## fcc Cu(100)/rhombohedral CsICl<sub>2</sub>(11-20) junction
ML-r²SCAN+rVV10 results
remark: this method failed a lab check
work of interfacial separation: 1.02 J m⁻²